Properties predicted by machine learning for real and hypothetical materials (not first-principles results)

Q: What does ML-r2SCAN with HSE06 band edges give for an ErZn12/c-BN (110) Schottky contact (remark: this method failed a lab check; 4f levels left out)?
A: The n-SBH is 2.4 eV.

Q: What does ML-r2SCAN with HSE06 band edges give for a ZrCr2/ZnO (000-1) Schottky contact (remark: this method failed a lab check)?
A: The n-SBH is 0.2 eV.

Task: estimate the ML-r2SCAN with HSE06 band edges result for a RhSi/AlGaN2 (0001) Schottky contact (remark: this method failed a lab check).
Answer: n-SBH 1.6 eV

Task: estimate the ML-r2SCAN with HSE06 band edges result for a NbH2/Si (110) Schottky contact, with segregated Se (remark: this method failed a lab check).
Answer: n-SBH 0.2 eV

Q: What does ML-r2SCAN with HSE06 band edges give for W on AlN(000-1) (remark: this method failed a lab check)?
A: The n-SBH is 2.5 eV.

Task: estimate the ML-r2SCAN with HSE06 band edges result for a TiPt8/AlGaN2 (10-10) Schottky contact (remark: this method failed a lab check).
Answer: n-SBH 2.0 eV

Q: What does ML-r2SCAN with HSE06 band edges give for a PtGe/ZnO (0001) Schottky contact (remark: this method failed a lab check)?
A: The n-SBH is 0.3 eV.

Task: estimate the ML-r2SCAN with HSE06 band edges result for a RhPb2/Si (111) Schottky contact, with segregated C (remark: this method failed a lab check).
Answer: n-SBH 0.6 eV

Task: estimate the ML-r2SCAN with HSE06 band edges result for TiB on ZnO(0001) (remark: this method failed a lab check).
Answer: n-SBH -0.6 eV

Task: estimate the ML-r2SCAN with HSE06 band edges result for RhIn on Ge(111) (remark: this method failed a lab check).
Answer: n-SBH 0.7 eV

Q: What does ML-r2SCAN with HSE06 band edges give for a TaNi2/SiGe (110) Schottky contact (remark: this method failed a lab check)?
A: The n-SBH is 0.6 eV.

Q: What does ML-r2SCAN with HSE06 band edges give for WB2 on ZnSe(110) (remark: this method failed a lab check)?
A: The n-SBH is 0.7 eV.

Task: estimate the ML-r2SCAN with HSE06 band edges result for WC on SiGe(110) (remark: this method failed a lab check).
Answer: n-SBH 0.6 eV

Q: What does ML-r2SCAN with HSE06 band edges give for a NiAs2/InGaP2 (110) Schottky contact (remark: this method failed a lab check)?
A: The n-SBH is 0.9 eV.

Q: What does ML-r2SCAN with HSE06 band edges give for an AuCu3/Cd2SeTe (001) Schottky contact (remark: this method failed a lab check)?
A: The n-SBH is 0.1 eV.

Q: What does ML-r2SCAN with HSE06 band edges give for an YB12/α-Ga2O3 (11-20) Schottky contact (remark: this method failed a lab check)?
A: The n-SBH is 0.2 eV.

Task: estimate the ML-r2SCAN with HSE06 band edges result for AuGa on InGaP2(001) (remark: this method failed a lab check).
Answer: n-SBH 1.0 eV

Q: What does ML-r2SCAN with HSE06 band edges give for a Hf2Ga3/Si (110) Schottky contact (remark: this method failed a lab check)?
A: The n-SBH is 0.4 eV.

Q: What does ML-r2SCAN with HSE06 band edges give for TiNi3 on GaN(10-10) (remark: this method failed a lab check)?
A: The n-SBH is 0.9 eV.

Task: estimate the ML-r2SCAN with HSE06 band edges result for a Ti3Ga/Ge (111) Schottky contact (remark: this method failed a lab check).
Answer: n-SBH 0.5 eV

Q: What does ML-r2SCAN with HSE06 band edges give for a NiAl/Si (100) Schottky contact, with segregated Ga (remark: this method failed a lab check)?
A: The n-SBH is 0.5 eV.

Q: What does ML-r2SCAN with HSE06 band edges give for a RhSn/H-terminated diamond (100) Schottky contact (remark: this method failed a lab check)?
A: The n-SBH is 4.9 eV.

Q: What does ML-r2SCAN with HSE06 band edges give for a ScP/AlN (000-1) Schottky contact (remark: this method failed a lab check)?
A: The n-SBH is 2.1 eV.

Task: estimate the ML-r2SCAN with HSE06 band edges result for a VH2/AlN (000-1) Schottky contact (remark: this method failed a lab check).
Answer: n-SBH 2.7 eV

Task: estimate the ML-r2SCAN with HSE06 band edges result for a RhAs/β-Ga2O3 (100) Schottky contact (remark: this method failed a lab check).
Answer: n-SBH 1.1 eV

Q: What does ML-r2SCAN with HSE06 band edges give for an IrSn/N-terminated diamond (100) Schottky contact (remark: this method failed a lab check)?
A: The n-SBH is 3.4 eV.

Q: What does ML-r2SCAN with HSE06 band edges give for a Co2Si/O-terminated diamond (100) Schottky contact (remark: this method failed a lab check)?
A: The n-SBH is 3.2 eV.

Q: What does ML-r2SCAN with HSE06 band edges give for PtGe2 on 4H-SiC(0001) (remark: this method failed a lab check)?
A: The n-SBH is 1.6 eV.

Q: What does ML-r2SCAN with HSE06 band edges give for a Ca2N/3C-SiC (100) Schottky contact (remark: this method failed a lab check)?
A: The n-SBH is 0.6 eV.

Q: What does ML-r2SCAN with HSE06 band edges give for a CuZn/Si (100) Schottky contact, with segregated Cl (remark: this method failed a lab check)?
A: The n-SBH is 0.5 eV.

Task: estimate the ML-r2SCAN with HSE06 band edges result for a CrSi/SiGe (100) Schottky contact (remark: this method failed a lab check).
Answer: n-SBH 0.7 eV

Q: What does ML-r2SCAN with HSE06 band edges give for a V3Pd/BeTe (001) Schottky contact (remark: this method failed a lab check)?
A: The n-SBH is 2.1 eV.